Estimates for ideal, clean interfaces

ML-estimated r2SCAN+rVV10 run on Pm-3m ZrRh3(111) covered by P4/mmm FeNi(001) finished: work of separation = 4.3 J/m²
ML-estimated r2SCAN+rVV10 run on R-3m Al4C3(0001) covered by Pm-3m NiAl(110) (remark: this method failed a lab check: work of separation) finished: work of separation = 1.3 J/m²
ML-estimated r2SCAN+rVV10 run on R-3m Sb2Te2Se(0001) covered by Fm-3m Pd(111) (remark: this method failed a lab check: work of separation) finished: work of separation = 1.6 J/m²
ML-estimated r2SCAN+rVV10 run on Cc Ga2S3(010) covered by I4/mmm In(101) (remark: this method failed a lab check: work of separation) finished: work of separation = 0.6 J/m²
ML-estimated r2SCAN+rVV10 run on I-42m Cu2CdSnTe4(001) on P4/nmm CaHBr(001) finished: work of separation = 0.2 J/m²
ML-estimated r2SCAN+rVV10 run on P6/mmm ScB2(0001) covered by P4/mmm MnGa(001) finished: work of separation = 5.5 J/m²
ML-estimated r2SCAN+rVV10 run on P6_3mc InN(11-20) covered by F-43m HoNiSb(110) finished: work of separation = 1.9 J/m²
ML-estimated r2SCAN+rVV10 run on Pm-3n Cr3Si(111) covered by P6_3/mmc Ta3AlC2(0001) finished: work of separation = 5.7 J/m²
ML-estimated r2SCAN+rVV10 run on Pm-3m SmRh(110) on I4/mcm Fe2B(101) finished: work of separation = 3.4 J/m²
ML-estimated r2SCAN+rVV10 run on Fm-3m CaF2(110) covered by Pnma PtSi(100) (remark: this method failed a lab check: work of separation) finished: work of separation = 0.8 J/m²
ML-estimated r2SCAN+rVV10 run on Pnnm NiSb2(101) covered by C2/m TaSb2(10-1) finished: work of separation = 1.1 J/m²
ML-estimated r2SCAN+rVV10 run on Pnma IrSi(101) covered by I4/mmm In(101) finished: work of separation = 2 J/m²
ML-estimated r2SCAN+rVV10 run on P63/mmc Ti(0001) on P4/mmm CoPt(001) finished: work of separation = 6 J/m²
ML-estimated r2SCAN+rVV10 run on Cmc2_1 WP2(010) covered by Cmcm HfSi2(021) finished: work of separation = 1.7 J/m²
ML-estimated r2SCAN+rVV10 run on R-3 Ba2BiSbO6(11-20) covered by Imma BaPbO3(001) finished: work of separation = 1.7 J/m²
ML-estimated r2SCAN+rVV10 run on P6_3/mmc Ti2GaN(0001) covered by Fm-3m DyH2(110) finished: work of separation = 2.2 J/m²
ML-estimated r2SCAN+rVV10 run on Sr(111) coating on W5Si3(101) (W5Si3 structure) (remark: this method has passed no lab check, and failed one on pairs that react) finished: work of separation = 2.3 J/m²
ML-estimated r2SCAN+rVV10 run on Fm-3m PbF2(111) covered by P6_3/mmc NiSb(10-11) (remark: this method failed a lab check: work of separation) finished: work of separation = 0.8 J/m²
ML-estimated r2SCAN+rVV10 run on Pnma LaBO3(101) on P42/nmc HfO2(001) finished: work of separation = 1.7 J/m²
ML-estimated r2SCAN+rVV10 run on P6_3/mmc Pt2Si3(0001) covered by Im-3m Nb(110) finished: work of separation = 3.8 J/m²
ML-estimated r2SCAN+rVV10 run on C2/m TaAs2(20-1) covered by Pnma MoGe2(001) finished: work of separation = 2.3 J/m²
ML-estimated r2SCAN+rVV10 run on Pm-3n Mo3Ge(110) on Pca21 ZrO2(110) (remark: this method failed a lab check: work of separation) finished: work of separation = 2.5 J/m²
ML-estimated r2SCAN+rVV10 run on I4/mcm Cr5B3(101) on Fm-3m K2Te(110) (remark: this method failed a lab check: work of separation) finished: work of separation = 1.2 J/m²
ML-estimated r2SCAN+rVV10 run on Pnma Co2Si(100) on Fm-3m Ag(110) finished: work of separation = 2.6 J/m²